Estimates for ideal, clean interfaces

Mo3Si (100)/Ti3Se4 (11-20) interface / ML-estimated r2SCAN+rVV10 / ideal work of separation: 1.87 J m⁻²
Co2Si (100)/NbC (100) interface / ML-estimated r2SCAN+rVV10 / ideal work of separation: 4.22 J m⁻²
YbHg (100)/Ta2N (11-2-1) interface / ML-estimated r2SCAN+rVV10 / ideal work of separation: 2.31 J m⁻²
YGe (001)/MnPt (001) interface / ML-estimated r2SCAN+rVV10 / ideal work of separation: 2.68 J m⁻²
NbAs (001)/La2BiO2 (103) interface / ML-estimated r2SCAN+rVV10 / ideal work of separation: 2.54 J m⁻²
Pm-3m TbZn(110) on Pm-3m TbHg(111) / ML-estimated r2SCAN+rVV10 / ideal work of separation: 1.96 J m⁻²
PrB6 (111)/Cr3C (010) interface / ML-estimated r2SCAN+rVV10 / ideal work of separation: 3.99 J m⁻²
NiSi2 (111)/OsSb2 (110) interface / ML-estimated r2SCAN+rVV10 (remark: this method failed a lab check: work of separation) / ideal work of separation: 1.17 J m⁻²
Au (100)/Cu2ZnGeS4 (110) interface / ML-estimated r2SCAN+rVV10 (remark: this method failed a lab check: work of separation) / ideal work of separation: 1.02 J m⁻²
BeO2H2 (101)/Mg3Sb2 (10-11) interface / ML-estimated r2SCAN+rVV10 / ideal work of separation: 0.62 J m⁻²
P-3m1 La2O3(01-11) on R-3m NiCl2(0001) / ML-estimated r2SCAN+rVV10 / ideal work of separation: 0.38 J m⁻²
SrAl4O7 (100)/PdF4 (010) interface / ML-estimated r2SCAN+rVV10 / ideal work of separation: 1.68 J m⁻²
Sb (0001)/Ti2InN (0001) interface / ML-estimated r2SCAN+rVV10 / ideal work of separation: 2.06 J m⁻²
Bi2Ir2O7 (100)/Cu2ZnGeS4 (001) interface / ML-estimated r2SCAN+rVV10 (remark: this method failed a lab check: work of separation) / ideal work of separation: 1.47 J m⁻²
NdTe (100)/LaZn5 (0001) interface / ML-estimated r2SCAN+rVV10 / ideal work of separation: 1.46 J m⁻²
BiTi8O7 (010)/BiOCl (001) interface / ML-estimated r2SCAN+rVV10 (remark: this method failed a lab check: work of separation) / ideal work of separation: 0.59 J m⁻²
TiRu (100)/BiSe2 (100) interface / ML-estimated r2SCAN+rVV10 (remark: this method failed a lab check: work of separation) / ideal work of separation: 3.44 J m⁻²
Ag (100)/CdSnAs2 (100) interface / ML-estimated r2SCAN+rVV10 (remark: this method failed a lab check: work of separation) / ideal work of separation: 1.07 J m⁻²
P63/mmc TiSe(10-10) on Pnma Pd3B(010) / ML-estimated r2SCAN+rVV10 / ideal work of separation: 1.93 J m⁻²
CuAl2 (101)/TaB (010) interface / ML-estimated r2SCAN+rVV10 / ideal work of separation: 4.11 J m⁻²
ZrMo2 (111)/Os (0001) interface / ML-estimated r2SCAN+rVV10 / ideal work of separation: 6.23 J m⁻²
FePt (001)/Fe (100) interface / ML-estimated r2SCAN+rVV10 / ideal work of separation: 4.38 J m⁻²
CaSO4 (010)/ZnO2H2 (001) interface / ML-estimated r2SCAN+rVV10 / ideal work of separation: 0.97 J m⁻²
Mo2B (101)/Ca (100) interface / ML-estimated r2SCAN+rVV10 / ideal work of separation: 2.2 J m⁻²